| Compound | Functional | Remark | Tensile modulus [GPa] |
|---|---|---|---|
| non-crystalline (SiO$_2$)$_{0.6}$(CaO)$_{0.4}$ | ML-r2SCAN+rVV10 | a learned potential made the glass | 69 |
| non-crystalline Si$_{49}$B$_{51}$ (at.%, 2.346 g/cc) | ML-r2SCAN+rVV10 | a learned potential made the glass | 161 |
| non-crystalline (ZnO)$_{0.64}$(In$_2$O$_3$)$_{0.163}$(SnO$_2$)$_{0.198}$ | ML-r2SCAN+rVV10 | a learned potential made the glass | 106 |
| amorphous Co43Zr39Sb10Hf8 oxide | ML-r2SCAN+rVV10 | a learned potential made the glass | 119 |
| non-crystalline Si$_{54}$C$_{46}$ (at.%, 1.825 g/cc) | ML-r2SCAN+rVV10 | a learned potential made the glass | 98 |
| non-crystalline (ZnO)$_{0.798}$(SiO$_2$)$_{0.138}$(Al$_2$O$_3$)$_{0.037}$(Ga$_2$O$_3$)$_{0.027}$ | ML-r2SCAN+rVV10 | a learned potential made the glass | 90 |
| non-crystalline Co$_{14}$B$_{30}$P$_{56}$ | ML-r²SCAN | a learned potential made the glass; the modulus is about 15% above a fully relaxed glass's | 118 |
| non-crystalline Si$_{32}$C$_{58}$N$_{10}$ (at.%, 2.698 g/cc) | ML-r2SCAN+rVV10 | a learned potential made the glass | 252 |
| non-crystalline In$_{15}$Ge$_{62}$Te$_{23}$ | ML-r2SCAN+rVV10 | a learned potential made the glass | 52.7 |
| non-crystalline (In$_2$O$_3$)$_{0.308}$(B$_2$O$_3$)$_{0.231}$(SnO$_2$)$_{0.354}$(ZnO)$_{0.108}$ | ML-r2SCAN+rVV10 | a learned potential made the glass | 100 |
| non-crystalline (Al$_2$O$_3$)$_{0.83}$(B$_2$O$_3$)$_{0.17}$ | ML-r2SCAN+rVV10 | a learned potential made the glass | 146 |
| amorphous Co58B40Nb2 | ML-r²SCAN | a learned potential made the glass; the modulus is about 15% above a fully relaxed glass's | 226 |
| amorphous Al82Sr18 oxide | ML-r2SCAN+rVV10 | a learned potential made the glass | 113 |
| amorphous Ag9Ga91 | ML-r2SCAN+rVV10 | a learned potential made the glass | 61 |
| amorphous Ge33Hf27Si23Ti17 oxide | ML-r2SCAN+rVV10 | a learned potential made the glass | 78 |
| amorphous Si69B31 oxynitride with 20% N | ML-r2SCAN+rVV10 | a learned potential made the glass | 73 |
| non-crystalline Ta$_{13}$Se$_{87}$ | ML-r2SCAN+rVV10 | a learned potential made the glass | 16.3 |
| amorphous Ta82Al9Ni9 oxynitride with 66% N | ML-r2SCAN+rVV10 | a learned potential made the glass | 151 |
| non-crystalline Al$_{0.84}$Zr$_{0.16}$O$_{0.741}$N$_{0.559}$ | ML-r2SCAN+rVV10 | a learned potential made the glass | 179 |
| amorphous Co37Al35Zr20Si8 oxide | ML-r2SCAN+rVV10 | a learned potential made the glass | 122 |
| a-Co$_{74}$Nb$_{15}$Y$_{11}$ | ML-r²SCAN | a learned potential made the glass; the modulus is about 15% above a fully relaxed glass's | 119 |
| non-crystalline (HfO$_2$)$_{0.85}$(WO$_3$)$_{0.114}$(La$_2$O$_3$)$_{0.036}$ | ML-r2SCAN+rVV10 | a learned potential made the glass | 121 |
| non-crystalline Ge$_8$Sb$_{24}$Te$_{29}$S$_{39}$ | ML-r2SCAN+rVV10 | a learned potential made the glass | 19.4 |
| amorphous Zr68Al22Cu10 | ML-r²SCAN | a learned potential made the glass; the modulus is about 15% above a fully relaxed glass's | 86 |
| amorphous Al56Hf23La14Ta7 oxide | ML-r2SCAN+rVV10 | a learned potential made the glass | 129 |
| amorphous Ti68Zr17Y15 oxide | ML-r2SCAN+rVV10 | a learned potential made the glass | 127 |
| non-crystalline Ge$_{21}$Te$_{61}$Se$_{18}$ | ML-r2SCAN+rVV10 | a learned potential made the glass | 18.3 |
| amorphous Sn49Nb42As9 oxide | ML-r2SCAN+rVV10 | a learned potential made the glass | 92 |
| non-crystalline (HfO$_2$)$_{0.825}$(Sc$_2$O$_3$)$_{0.13}$(ZrO$_2$)$_{0.045}$ | ML-r2SCAN+rVV10 | a learned potential made the glass | 148 |
| a-Si0.64K0.25B0.07Na0.04O1.53 | ML-r2SCAN+rVV10 | a learned potential made the glass | 38.5 |
| non-crystalline Ge$_{58}$H$_{42}$ (1.983 g/cc) | ML-r2SCAN+rVV10 | a learned potential made the glass | 67 |
| a-Al0.49Ti0.38Ta0.13O1.82 | ML-r2SCAN+rVV10 | a learned potential made the glass | 134 |